Task: estimate the ML-r2SCAN+rVV10 with HSE06 band edges result for 1L-MoSi2N4/TiTe2 (remark: this method failed a lab check).
Answer: barrier height Φ_Bn 1.36 eV

Q: What does ML-r2SCAN+rVV10 with HSE06 band edges give for 1L-MoSe2/ZrSiTe (remark: this method failed a lab check)?
A: The barrier height Φ_Bn is 1.16 eV.

Q: What does ML-r2SCAN+rVV10 with HSE06 band edges give for monolayer PtS2 on CoSi2(110) (remark: this method failed a lab check)?
A: The barrier height Φ_Bn is 1.10 eV.

Q: What does ML-r2SCAN+rVV10 with HSE06 band edges give for 1L-Sb2Te3/Pb(100) (remark: this method failed a lab check)?
A: The barrier height Φ_Bn is -0.22 eV.

Task: estimate the ML-r2SCAN+rVV10 with HSE06 band edges result for 1L-Bi2Se3/HfN(100) (remark: this method failed a lab check).
Answer: barrier height Φ_Bn -0.88 eV

Q: What does ML-r2SCAN+rVV10 with HSE06 band edges give for 1L-WSe2/ZrC(100) (remark: this method failed a lab check)?
A: The barrier height Φ_Bn is 0.49 eV.

Q: What does ML-r2SCAN+rVV10 with HSE06 band edges give for monolayer BiOI on Sn(100) (remark: this method failed a lab check)?
A: The barrier height Φ_Bn is -0.34 eV.

Task: estimate the ML-r2SCAN+rVV10 with HSE06 band edges result for monolayer WSSe (S side down) on Ag(110) (remark: this method failed a lab check).
Answer: barrier height Φ_Bn 0.29 eV

Q: What does ML-r2SCAN+rVV10 with HSE06 band edges give for 1L-HfSe2/Au(111) (remark: this method failed a lab check)?
A: The barrier height Φ_Bn is 0.25 eV.

Q: What does ML-r2SCAN+rVV10 with HSE06 band edges give for 1L-SnS/Ru(0001) (remark: this method failed a lab check)?
A: The barrier height Φ_Bn is 0.82 eV.

Task: estimate the ML-r2SCAN+rVV10 with HSE06 band edges result for 1L-antimonene/Cu(111) (remark: this method failed a lab check).
Answer: barrier height Φ_Bn 0.69 eV

Task: estimate the ML-r2SCAN+rVV10 with HSE06 band edges result for monolayer α-In2Se3 (tetrahedral In down) on Os(10-10) (remark: this method failed a lab check).
Answer: barrier height Φ_Bn 0.22 eV

Task: estimate the ML-r2SCAN+rVV10 with HSE06 band edges result for 1L-PtS2/Sb(01-12) (remark: this method failed a lab check).
Answer: barrier height Φ_Bn 0.62 eV

Q: What does ML-r2SCAN+rVV10 with HSE06 band edges give for monolayer ZrS3 on Tl(0001) (remark: this method failed a lab check)?
A: The barrier height Φ_Bn is 0.04 eV.

Task: estimate the ML-r2SCAN+rVV10 with HSE06 band edges result for monolayer GeSe on Au(100) (remark: this method failed a lab check).
Answer: barrier height Φ_Bn 1.00 eV

Q: What does ML-r2SCAN+rVV10 with HSE06 band edges give for monolayer phosphorene on Cu(100) (remark: this method failed a lab check)?
A: The barrier height Φ_Bn is 0.42 eV.

Q: What does ML-r2SCAN+rVV10 with HSE06 band edges give for 1L-GaS/Mo(111) (remark: this method failed a lab check)?
A: The barrier height Φ_Bn is 1.00 eV.

Q: What does ML-r2SCAN+rVV10 with HSE06 band edges give for 1L-PbI2/HfSiS (remark: this method failed a lab check)?
A: The barrier height Φ_Bn is 0.48 eV.

Q: What does ML-r2SCAN+rVV10 with HSE06 band edges give for monolayer PtS2 on WSi2(110) (remark: this method failed a lab check)?
A: The barrier height Φ_Bn is 1.09 eV.

Task: estimate the ML-r2SCAN+rVV10 with HSE06 band edges result for 1L-GeS/Td-WTe2 (remark: this method failed a lab check).
Answer: barrier height Φ_Bn 1.58 eV

Task: estimate the ML-r2SCAN+rVV10 with HSE06 band edges result for monolayer MoTe2 on ZrN(100) (remark: this method failed a lab check).
Answer: barrier height Φ_Bn 0.40 eV

Task: estimate the ML-r2SCAN+rVV10 with HSE06 band edges result for 1L-MoS2/ZrC(100) (remark: this method failed a lab check).
Answer: barrier height Φ_Bn 0.17 eV

Q: What does ML-r2SCAN+rVV10 with HSE06 band edges give for 1L-SnSe2/Co(0001) (remark: this method failed a lab check)?
A: The barrier height Φ_Bn is 0.12 eV.

Task: estimate the ML-r2SCAN+rVV10 with HSE06 band edges result for 1L-PtSe2/Sn(101) (remark: this method failed a lab check).
Answer: barrier height Φ_Bn 0.73 eV